# Neural-network predictions (not first-principles results)

We ran ML-r2SCAN+rVV10 with HSE06 band edges on P42/mnm MoO2(100) on P63/mmc WS2(0001) (remark: this method failed a lab check) and found that its electron injection barrier is 1.54 eV. When Sn₂HfO₆ [#58] is calculated with ML-r²SCAN, the high-frequency dielectric constant ε_∞ is 4.17.